Rough figures, taken from calculations and perturbed at random

ordered zinc blende SiGe, migration of the zirconium interstitial, neutral, unpaired electrons: 2 / approximate r2SCAN meta-GGA / migration barrier (in all three dimensions) 2.39 eV
rock salt magnesia, migration of the zirconium interstitial, +4 charge state / approximate HSE06 hybrid DFT (remark: 1 of the search's elastic bands or relaxations gave no result, which could hide a lower path; r2SCAN's barrier changed by -0.43 eV from the smaller supercell to the larger, so it may not be converged in the cell's size) / migration barrier (in all three dimensions) 3.61 eV
fcc nickel, vacancy-assisted diffusion of substitutional tungsten on nickel sites / approximate r2SCAN meta-GGA / migration barrier (in all three dimensions) 1.58 eV
θ-aluminium oxide, migration of the silver interstitial, +1 charge state / approximate HSE06 hybrid DFT (remark: The lowest form's or the saddle's largest moves, in the smaller cell and then in HSE06, add up to over 0.8 Å, so HSE06's value is less sure) / migration barrier (along [0 1 0]) 0.59 eV
rhombohedral lanthanum aluminum oxide, migration of the boron interstitial, +3 charge state / approximate r2SCAN meta-GGA / migration barrier (within the (0 0 1) plane) 1.85 eV
hcp ruthenium metal, vacancy-assisted diffusion of substitutional manganese on ruthenium sites / approximate r2SCAN meta-GGA / migration barrier (in all three dimensions) 2.12 eV
zinc blende ZnTe, vacancy-assisted diffusion of substitutional silicon on zinc sites, neutral / approximate HSE06 hybrid DFT / migration barrier (in all three dimensions) 1.78 eV
rock salt titanium monocarbide, vacancy-assisted diffusion of substitutional manganese on titanium sites / approximate r2SCAN meta-GGA (remark: The search reached its limit of time before it had tried every likely hop, so a lower path is likelier than usual; The C atoms round a vacancy of Ti can bond to each other in many ways, of which a search meets only some) / migration barrier (in all three dimensions) 6.29 eV
fluorite-type calcium difluoride, migration of the aluminum interstitial, +3 charge state / approximate r2SCAN meta-GGA (remark: 2 of the search's elastic bands or relaxations gave no result, which could hide a lower path) / migration barrier (in all three dimensions) 1.55 eV
In2O3 in Ia-3, B migration by the vacancy mechanism, bixbyite, on In's site, paired with a vacancy of In, charge -3 / approximate HSE06 hybrid DFT / migration barrier (in all three dimensions) 2.15 eV
zinc blende aluminium arsenide, migration of the potassium interstitial, +1 charge state / approximate HSE06 hybrid DFT / migration barrier (in all three dimensions) 1.3 eV
GeO2 in P42/mnm, Li migration by the interstitial mechanism, rutile, charge +1 / approximate r2SCAN meta-GGA / migration barrier (along [0 0 1]) 0.13 eV
wurtzite aluminium nitride, migration of the manganese interstitial, +2 charge state, unpaired electrons: 5 / approximate HSE06 hybrid DFT / migration barrier (within the (0 0 1) plane) 1.36 eV
rutile titania, vacancy-assisted diffusion of substitutional carbon on oxygen sites, neutral / approximate HSE06 hybrid DFT (remark: The test that the top is a first-order saddle didn't settle) / migration barrier (in all three dimensions) 1.32 eV